Every entry in this file is a machine-learned estimate of what the listed functional would return, not a calculated or measured result. Some random noise has been added.

For an interstitial H atom and the S_i defect on neighbouring sites in ZnO (P63mc), the surrogate HSE06 pair binding energy (energy of the isolated neutral defects minus that of the neutral pair) is about 2.4 eV.
Based on surrogate HSE06, the pair stabilization energy (energy saved by combining two neutral defects into a neutral complex) for the Ta interstitial with Sr occupying one W site as its nearest neighbour in WSe2 (P63/mmc) is estimated at 2.4 eV.
For the defect-defect binding energy for the Te_O substitutional defect as a nearest neighbour of the Br-on-O substitution in Sc2O3 (remark: all defects neutral), the surrogate HSE06 value is 0.13 eV.
For the pairing energy (isolated neutral defects minus neutral pair, positive if bound) for Pd substituting for Si immediately neighbouring the Si vacancy in 3C-SiC, the surrogate HSE06 value is about 0.9 eV.
